Task: estimate the ML-r2SCAN result for orthorhombic AsNi<sub>2</sub>Se<sub>3</sub> [Pnma].
Answer: formation energy per atom -0.27 eV atom⁻¹

Q: What does ML-r2SCAN give for MgHf3Zn2Al18 [Pmm2]?
A: The formation energy per atom is -0.20 eV atom⁻¹.

Task: estimate the ML-r2SCAN result for monoclinic CaGa<sub>8</sub>Rh<sub>2</sub> [C2/m].
Answer: formation energy per atom -0.45 eV atom⁻¹

Q: What does ML-r2SCAN give for Nb2PtZn3 [P63/mmc]?
A: The formation energy per atom is -0.38 eV atom⁻¹.

Task: estimate the ML-r2SCAN result for tetragonal AgAlHgTe<sub>4</sub>Zn [I-4].
Answer: formation energy per atom -0.40 eV atom⁻¹

Q: What does ML-r²SCAN+rVV10 give for Li2CdSn2 [I41/amd]?
A: The formation energy per atom is -0.27 eV atom⁻¹.

Q: What does ML-r2SCAN give for monoclinic Ba<sub>3</sub>In<sub>2</sub>Ni<sub>2</sub> [C2/m]?
A: The formation energy per atom is -0.24 eV atom⁻¹.

Task: estimate the ML-r²SCAN+rVV10 result for tetragonal I<sub>6</sub>K<sub>2</sub>Sn [P4<sub>2</sub>/mnm].
Answer: formation energy per atom -0.95 eV atom⁻¹

Task: estimate the ML-r2SCAN result for orthorhombic LiNb<sub>3</sub>O<sub>8</sub> [Cmcm].
Answer: formation energy per atom -2.83 eV atom⁻¹

Task: estimate the ML-r²SCAN+rVV10 result for tetragonal AgBr<sub>6</sub>NaTh [P4<sub>2</sub>nm].
Answer: formation energy per atom -1.57 eV atom⁻¹

Q: What does ML-r2SCAN give for Ti3BaN [Cmcm]?
A: The formation energy per atom is -0.55 eV atom⁻¹.

Q: What does ML-rev-vdW-DF2 give for Mo2PtWSe6SO [P-1]?
A: The formation energy per atom is -0.74 eV atom⁻¹.

Q: What does ML-PBEsol give for NiMg2Si [Pnma]?
A: The formation energy per atom is -0.28 eV atom⁻¹.

Task: estimate the ML-r2SCAN result for hexagonal Fe<sub>2</sub>GaO<sub>3</sub>Sc<sub>12</sub>Sn<sub>3</sub> [P6<sub>3</sub>/mmc].
Answer: formation energy per atom -1.25 eV atom⁻¹

Task: estimate the ML-r²SCAN+rVV10 result for orthorhombic BCoPt [Fmmm].
Answer: formation energy per atom -0.19 eV atom⁻¹

Task: estimate the ML-r2SCAN result for monoclinic Al<sub>2</sub>GaO<sub>12</sub>V<sub>3</sub> [Cm].
Answer: formation energy per atom -2.65 eV atom⁻¹

Q: What does ML-r2SCAN give for MoRuGe [Cm]?
A: The formation energy per atom is -0.14 eV atom⁻¹.

Task: estimate the ML-r2SCAN result for orthorhombic Ir<sub>2</sub>Ru<sub>5</sub>Ti<sub>5</sub>Y<sub>2</sub>Zn<sub>4</sub> [Pmm2].
Answer: formation energy per atom -0.58 eV atom⁻¹

Task: estimate the ML-r²SCAN+rVV10 result for monoclinic Bi<sub>6</sub>CrGdGe<sub>5</sub>Te<sub>14</sub> [Cm].
Answer: formation energy per atom -0.27 eV atom⁻¹

Q: What does ML-r²SCAN+rVV10 give for monoclinic Bi<sub>7</sub>Mg<sub>7</sub>O<sub>16</sub>PdSb [Cm]?
A: The formation energy per atom is -1.93 eV atom⁻¹.

Task: estimate the ML-r2SCAN result for ZnBeO2 [I-42d].
Answer: formation energy per atom -2.27 eV atom⁻¹

Q: What does ML-r2SCAN give for rhombohedral C<sub>4</sub>Hf<sub>3</sub>Mg<sub>2</sub> [R-3m]?
A: The formation energy per atom is -0.60 eV atom⁻¹.

Task: estimate the ML-r2SCAN result for hexagonal Ge<sub>2</sub>Mn<sub>6</sub>Sc<sub>3</sub>Y<sub>2</sub> [P6<sub>3</sub>/mmc].
Answer: formation energy per atom -0.34 eV atom⁻¹

Task: estimate the ML-r²SCAN+rVV10 result for monoclinic Br<sub>2</sub>Ge<sub>10</sub>H<sub>21</sub>P<sub>3</sub> [P2<sub>1</sub>].
Answer: formation energy per atom -0.05 eV atom⁻¹